melt-quenched amorphous gallium-silicon-selenium-sulfur (46 at.% Ga, 10 at.% Si, 21 at.% Se and 23 at.% S); ML-r²SCAN+rVV10 (remark: a learned potential made the glass); Young's modulus: 57 GPa
melt-quenched amorphous Al24.8La10.3Mg4.1Si2.1O54N4.7; ML-r²SCAN+rVV10 (remark: a learned potential made the glass); Young's modulus: 112 GPa
melt-quenched amorphous Zr22.2Nb6La5O66.8; ML-r²SCAN+rVV10 (remark: a learned potential made the glass); Young's modulus: 118 GPa
melt-quenched amorphous Hf18.9Al17.3Zr4.9O29.4N29.4; ML-r²SCAN+rVV10 (remark: a learned potential made the glass); Young's modulus: 167 GPa
amorphous In65Si35 oxide; ML-r²SCAN+rVV10 (remark: a learned potential made the glass); Young's modulus: 92 GPa
amorphous Si77La23 oxynitride with 25% N; ML-r²SCAN+rVV10 (remark: a learned potential made the glass); Young's modulus: 96 GPa
melt-quenched amorphous In23.5Ge6.8Si5.7Zn1.9O62.1; ML-r²SCAN+rVV10 (remark: a learned potential made the glass); Young's modulus: 94 GPa
melt-quenched amorphous gallium-antimony-selenium (3 at.% Ga, 53 at.% Sb and 44 at.% Se); ML-r²SCAN+rVV10 (remark: a learned potential made the glass); Young's modulus: 24.1 GPa
amorphous Zr51Lu49 oxide; ML-r²SCAN+rVV10 (remark: a learned potential made the glass); Young's modulus: 130 GPa
amorphous Fe75P12Zr8Ti5; ML-r²SCAN (remark: a learned potential made the glass; the modulus is about 15% above a fully relaxed glass's); Young's modulus: 136 GPa
melt-quenched amorphous germanium-antimony-selenium (48 at.% Ge, 6 at.% Sb and 46 at.% Se); ML-r²SCAN+rVV10 (remark: a learned potential made the glass); Young's modulus: 32.3 GPa
melt-quenched amorphous magnesium-germanium-arsenic-selenium (6 at.% Mg, 19 at.% Ge, 6 at.% As and 69 at.% Se); ML-r²SCAN+rVV10 (remark: a learned potential made the glass); Young's modulus: 15.6 GPa
amorphous La39Hf33Zr28 oxynitride with 55% N; ML-r²SCAN+rVV10 (remark: a learned potential made the glass); Young's modulus: 108 GPa
melt-quenched amorphous Hf24.2Ti5.6Mg5.3O64.9; ML-r²SCAN+rVV10 (remark: a learned potential made the glass); Young's modulus: 144 GPa
amorphous Si54Al19Ni18B9 oxynitride with 12% N; ML-r²SCAN+rVV10 (remark: a learned potential made the glass); Young's modulus: 88 GPa
melt-quenched amorphous Si25.3P5.3Al2.3O67.2; ML-r²SCAN+rVV10 (remark: a learned potential made the glass); Young's modulus: 65 GPa
melt-quenched amorphous germanium-antimony-tellurium (40 at.% Ge, 31 at.% Sb and 29 at.% Te); ML-r²SCAN+rVV10 (remark: a learned potential made the glass); Young's modulus: 35.4 GPa
melt-quenched amorphous Al13.1Ti13.4B10.8O62.7; ML-r²SCAN+rVV10 (remark: a learned potential made the glass); Young's modulus: 105 GPa
amorphous gallium-titanium-silicon (46 at.% Ga, 44 at.% Ti and 10 at.% Si); ML-r²SCAN+rVV10 (remark: a learned potential made the glass); Young's modulus: 122 GPa
amorphous Mo52Bi48 oxynitride with 37% N; ML-r²SCAN+rVV10 (remark: a learned potential made the glass); Young's modulus: 69 GPa
melt-quenched amorphous (Sn0.7Si0.14Ti0.12Zr0.04)O2; ML-r²SCAN+rVV10 (remark: a learned potential made the glass); Young's modulus: 116 GPa
amorphous C51B13N36 at 3.153 g/cm³; ML-r²SCAN+rVV10 (remark: a learned potential made the glass); Young's modulus: 599 GPa
melt-quenched amorphous tungsten-phosphorus-nitrogen (72 at.% W, 7 at.% P and 21 at.% N); ML-r²SCAN (remark: a learned potential made the glass; the modulus is about 15% above a fully relaxed glass's); Young's modulus: 229 GPa
melt-quenched amorphous Hf24.4Si11.1La2.7O35.9N26; ML-r²SCAN+rVV10 (remark: a learned potential made the glass); Young's modulus: 143 GPa